A fitted model's guesses for possibly hypothetical materials (not simulated directly):

[ML-r2SCAN] La3PO3 (C2/m): mean electron mass = 1.57 electron masses